Machine-learning estimates, not calculations

Formula & System & Theory & Binding energy (positive if they attract) (As_Hf(-1) + v_O(+2) → As_Hf–v_O(+1)) [eV] \\
\hline
monoclinic HfO2 & single As atom replacing Hf in the first coordination shell of the O vacancy & surrogate HSE06 & 1.74 \\